At the ML-r2SCAN+U+rVV10 level, Cs2MoOBr5 [Cmcm] shows a G of 8.0 GPa.

According to ML-r2SCAN with HSE06 band edges, InBi on BP(110) (remark: this method failed a lab check) has a Schottky barrier to the conduction band of 1.43 eV.

According to ML-r²SCAN, AlSr3LiAs2Se2 [P2/m] has a compression modulus of 46.8 GPa.

At the ML-r²SCAN level, β-K2SO4-type ZnCs2Cl4 (remark: without LO-TO splitting) shows a maximum zone-center phonon frequency (no LO-TO splitting) of 317 cm⁻¹.

At the ML-r2SCAN+U level, the barium samarium cobalt oxide BaSm2CoO5 [Immm] shows a compression modulus of 136 GPa.

At the ML-r2SCAN with HSE06 band edges level, a H_i center in cobalt manganese oxide Co2Mn3O8 [Pmn21] (remark: further charges may be stable) shows a trap level Et − Ev (1-/0) of 2.52 eV.

At the ML-r2SCAN+rVV10 level, amorphous Hf64Ta25Mg11 oxide (remark: a learned potential made the glass) shows a per-atom formation energy of -3.48 eV atom⁻¹.

At the ML-r2SCAN+rVV10 level, the (101) surface of Sn2O [P4mm] shows an E_vac − EF of 4.27 eV.